Surrogate-model predictions

4H-SiC, chlorine in an interstitial position adjacent to nitrogen in an interstitial position by surrogate HSE06 (remark: shallow levels aren't counted) => transition level ε(2−/0) measured from the VBM 3.13 eV
GaN, phosphorus incorporated on the gallium sublattice adjacent to oxygen in an interstitial position by ML-HSE06 (remark: shallow levels aren't counted) => transition level ε(0/2+) measured from the VBM 1.7 eV
polar orthorhombic HfO2 in Pca21, barium incorporated on the hafnium sublattice adjacent to lanthanum incorporated on the hafnium sublattice by estimated HSE06 (remark: shallow levels aren't counted) => transition level ε(3−/1−) measured from the VBM 1.65 eV
monoclinic ZrO2 in P21/c, interstitial Cr next to interstitial Cu by estimated HSE06 (remark: shallow levels aren't counted) => transition level ε(1−/1+) measured from the VBM 4.52 eV